Neither calculated nor measured, every value below is a machine-learned model's estimate of what the named method would find. Some random noise has been added.

In the ML-predicted r2SCAN+rVV10 description of the Pd(001)/W-ended CuAl2-type W2B(001) stack with H at 8.1 atoms per nm² between the layers (remark: this method has passed no lab check, and failed one on pairs that react), the interfacial work of separation is 4.5 J/m2.
Result for Pb(111) deposited over 0.57 ML of Cl on Hf-ended HfB2(0001) (aluminium diboride structure) (remark: not checked against measurements), ML-predicted r2SCAN level, relaxed work of separation (impurity left on the energetically preferred surface): about 0.5 J/m².
With ML-predicted r2SCAN, the interfacial segregation energy (energy at the preferred interface site, taking the semiconductor interior as zero) for HfAl3 on Ge(110) with Si on a host lattice site at the interface (remark: an idealized interface) is 0.0 eV.
Next is interstitial F in the interfacial region of Cu/Si(111) (remark: an idealized interface), where ML-predicted r2SCAN puts the best-site segregation energy at -0.3 eV.
The ML-predicted r2SCAN value of the segregation energy (energy change on moving the dopant from inside the semiconductor to its most stable interface site) for the S interstitial at the amorphous TiZrO4/Ge(001) interface (remark: an idealized interface; a learned potential made the glass) is about -2.3 eV.
[ML-predicted r2SCAN] The segregation energy (negative when the best interface site is more stable than a site inside the semiconductor) for an interstitial Nb atom where Gd5Si3 meets Si(111) (remark: an idealized interface) is -1.8 eV.
According to ML-predicted HSE06, the neutral-pair binding energy for the nearest-neighbour pair of the Cl_i defect and one Sb atom in place of a host N atom in cubic BN equals 2.1 eV.
Density functional theory with ML-predicted HSE06 puts the pair dissociation energy (energy needed to split the neutral pair into isolated neutral defects) for a single N atom replacing Si immediately neighbouring the Co_Ge substitutional defect in SiGe (F-43m) at 1.94 eV.
